Predictions of a model fitted to DFT for real and hypothetical materials (not first-principles results)

According to ML-r2SCAN+rVV10, a two-layer TaFe2Te2 slab (remark: this method failed a lab check) has a separation work of 0.370 J/m^2. At the ML-r2SCAN+rVV10 level, a two-layer PbF4 slab (remark: this method failed a lab check) shows a separation work of 0.437 J/m^2. At the ML-r2SCAN+rVV10 level, a two-layer ZrTe slab (remark: this method failed a lab check) shows a separation work of 0.493 J/m^2. At the ML-r2SCAN+rVV10 level, a two-layer Nb2AgF12 slab (remark: this method failed a lab check) shows a separation work of 0.255 J/m^2. According to ML-r2SCAN+rVV10, a two-layer MnI2 slab (remark: this method failed a lab check) has a separation work of 0.198 J/m^2. According to ML-r2SCAN+rVV10, bilayer ZrTeS (remark: this method failed a lab check) has a separation work of 0.283 J/m^2. At the ML-r2SCAN+rVV10 level, bilayer In2S5 (remark: this method failed a lab check) shows a separation work of 0.380 J/m^2. According to ML-r2SCAN+rVV10, a two-layer TaSiTe3 slab (remark: this method failed a lab check) has a separation work of 0.321 J/m^2. At the ML-r2SCAN+rVV10 level, a two-layer TiTeSe slab (remark: this method failed a lab check) shows a separation work of 0.331 J/m^2. At the ML-r2SCAN+rVV10 level, a two-layer TaSe2I2 slab (remark: this method failed a lab check) shows a separation work of 0.233 J/m^2. At the ML-r2SCAN+rVV10 level, bilayer TaSe2 (remark: this method failed a lab check) shows a separation work of 0.359 J/m^2. According to ML-r2SCAN+rVV10, a two-layer AsOsSe4 slab (remark: this method failed a lab check) has a separation work of 0.365 J/m^2. At the ML-r2SCAN+rVV10 level, bilayer Ga2Si4O11 (remark: this method failed a lab check) shows a separation work of 0.270 J/m^2. At the ML-r2SCAN+rVV10 level, a two-layer TiBr2 slab (remark: this method failed a lab check) shows a separation work of 0.201 J/m^2. At the ML-r2SCAN+rVV10 level, a two-layer MnC3H3O3 slab (remark: this method failed a lab check) shows a separation work of 0.316 J/m^2. At the ML-r2SCAN+rVV10 level, bilayer ZrOCl (remark: this method failed a lab check) shows a separation work of 0.230 J/m^2. At the ML-r2SCAN+rVV10 level, a two-layer BiPSe3 slab (remark: this method failed a lab check) shows a separation work of 0.273 J/m^2. According to ML-r2SCAN+rVV10, bilayer NbTe4I (remark: this method failed a lab check) has a separation work of 0.284 J/m^2. At the ML-r2SCAN+rVV10 level, a two-layer HfNI slab (remark: this method failed a lab check) shows a separation work of 0.277 J/m^2. According to ML-r2SCAN+rVV10, a two-layer PbBi2Se4 slab (remark: this method failed a lab check) has a separation work of 0.294 J/m^2. According to ML-r2SCAN+rVV10, bilayer ZnIn2Se4 (remark: this method failed a lab check) has a separation work of 0.340 J/m^2. At the ML-r2SCAN+rVV10 level, a two-layer ZrNbS4 slab (remark: this method failed a lab check) shows a separation work of 0.328 J/m^2. According to ML-r2SCAN+rVV10, a two-layer VFeTi3 slab (remark: this method failed a lab check) has a separation work of 0.386 J/m^2.